ML-r2SCAN predicts that an isolated Si impurity in Mg in P6/mmm has a solution energy E_sol (elemental solute reference) of 0.05 eV.
ML-HSE06 with spin–orbit coupling predicts that the AlAsSb (37.5% Sb)/InGaAs (56.25% In) interface, pseudomorphic on CdS0.125Se0.875(001) (remark: this method failed a lab check) has a ΔE_v (AlAs0.625Sb0.375 relative to In0.5625Ga0.4375As) of -0.10 eV.